ML estimates for real and hypothetical materials (not first-principles results):

When orthorhombic Ba₄IrO₈Sc (Cmmm, no. 65) is calculated with ML-DFT-r2SCAN, the effective mass of electrons is 7.6 m_0.
When an In₀.₆₂₅Ga₀.₃₇₅As₀.₄₃₇₅P₀.₅₆₂₅/GaSb₀.₂₅As₀.₇₅ heterostructure on a (001) In₀.₁₈₇₅Ga₀.₈₁₂₅As substrate is calculated with ML-HSE06+SOC (remark: this method failed a lab check), the band offset VBM(In₀.₆₂₅Ga₀.₃₇₅As₀.₄₃₇₅P₀.₅₆₂₅) − VBM(GaAs₀.₇₅Sb₀.₂₅) is -0.45 eV.
We ran ML-DFT-r2SCAN on amorphous SiO2/HfO2 with an oxide layer of 50% Ce and 50% Bi (remark: a learned potential made the glass; this method failed a lab check; the HfO2 is largely crystalline) and found that its V_t shift is -0.594 V.
We ran ML-DFT-r2SCAN on amorphous Ti₀.₇B₀.₃O₀.₇₄N₀.₇₄ (remark: a learned potential made the glass) and found that its ε_s is 24.9.
We ran ML-r2SCAN+rVV10 on a neutral germanium monovacancy (V_Ge) in rhombohedral ordered GeS₀.₂₅Se₀.₇₅ (R3m, no. 160) (Ge-rich growth conditions) and found that its formation enthalpy is -0.15 eV.
When orthorhombic Al₃Sc₇(111) surface (Cmmm, no. 65) is calculated with ML-DFT-r2SCAN, the work function φ is 3.43 eV.
When BGaTeSc4 (Pnma) is calculated with ML-DFT-r2SCAN, the estimated bandgap is 0.00 eV.
We ran ML-r2SCAN+rVV10 on fluorite-type PrH₂(111) on top of cubic SrS(100) (remark: this method failed a lab check) and found that its work of separation is 0.55 J/m².
We ran ML-DFT-HSE06 on monoclinic ordered Hf₀.₅Zr₀.₅Si₀.₅Ge₀.₅O₄ (P2₁, no. 4) and found that its estimated bandgap is 6.01 eV.
When orthorhombic Ag₆Hf₂Mg₃S₂₀Si₅(010) surface (Pmn2₁, no. 31) (from the bulk band edges) is calculated with ML-DFT-HSE06, the valence band maximum below the vacuum level is 6.59 eV.
When AlP(110) contacted by ScIn₃ is calculated with ML-DFT-r2SCAN, the interface energy per unit area is 0.61 J/m².
When monoclinic C₁₆H₁₄N₂OW (P2₁, no. 4) is calculated with ML-DFT-HSE06, the estimated bandgap is 3.24 eV.
When tetragonal Au₃BaGa(110) surface (P4/nmm, no. 129) is calculated with ML-DFT-r2SCAN, the surface formation energy is 0.63 J/m².
We ran ML-r2SCAN+U+rVV10 on orthorhombic CrFr₂I₇Zn (Pnma, no. 62) and found that its effective mass of electrons is 3.8 m_0.
When InP(100) contacted by TiRh₃ is calculated with ML-DFT-r2SCAN, the interface energy per unit area is -0.15 J/m².
We ran ML-DFT-r2SCAN on MgZn2Bi6 (P312) and found that its shear modulus of elasticity is 10.0 GPa.
We ran ML-DFT-r2SCAN on monoclinic B₁₀Fe₉In₆Mn₁₀ (C2/c, no. 15) (remark: without LO-TO splitting) and found that its highest-frequency Γ mode without LO–TO splitting is 715 cm^-1.
We ran ML-DFT-r2SCAN on hexagonal AlN₂V₃(202̄1) surface (P6₃/mmc, no. 194) and found that its surface formation energy is 1.86 J/m².
We ran ML-DFT-r2SCAN on La6ZnAl5 (Cmmm) and found that its plasma frequency ω_p is 2.80 eV.
We ran ML-DFT-HSE06 on V2TiO4 (Fd-3m) and found that its electronic part of the relative permittivity (ε_el) is 5.79.
When rhombohedral C₆Si₂Sn₂Ti₉ (R3̄m, no. 166) is calculated with ML-DFT-r2SCAN, the estimated bandgap is 0.00 eV.
When amorphous (Nb₂O₅)₀.₄₄₄(GeO₂)₀.₃₈₇(Y₂O₃)₀.₁₆₉ is calculated with ML-r2SCAN+rVV10 (remark: a learned potential made the glass), the density is 4.58 g/cc.
We ran ML-DFT-r2SCAN on the (10-1) surface of BaSc2Cr2PbO8 (P2) and found that its DFT-r2SCAN NH₃ adsorption energy is -1.25 eV.
When rhombohedral Ba₂CaO₆Te (R3̄, no. 148) is calculated with ML-DFT-r2SCAN, the effective mass of electrons is 0.52 m_0.
We ran ML-DFT-r2SCAN on pyrochlore Mn₂O₇Y₂(311) surface and found that its valence band maximum below the vacuum level is 5.13 eV.
When the (041) surface of Pb2(CN2)Cl2 (C2/m) is calculated with ML-DFT-r2SCAN, the valence band maximum below the vacuum level is 6.07 eV.
We ran ML-DFT-r2SCAN on InGaP₂(001) contacted by Nb₃Ga₂ and found that its interface energy per unit area is 0.31 J/m².
When Sb(0001) on BaSO4(100) (baryte structure) is calculated with ML-r2SCAN+rVV10 with HSE06 band edges, the n-type Schottky barrier height is 3.53 eV.
We ran ML-DFT-r2SCAN on amorphous (Al₂O₃)₀.₃₇₇(La₂O₃)₀.₂₆₂(SiO₂)₀.₃₆₁ (remark: a learned potential made the glass) and found that its estimated bandgap with tail states is 4.31 eV.
When Y2SnTe (R-3m) is calculated with ML-r2SCAN+rVV10, the estimated bandgap is 0.00 eV.
When the (20-1) surface of KBaCr4S8 (Pm) is calculated with ML-r2SCAN+rVV10, the work function φ is 4.10 eV.
We ran ML-r2SCAN+rVV10 on orthorhombic P₂RuZr(120) surface (Pbcm, no. 57) and found that its work function φ is 4.48 eV.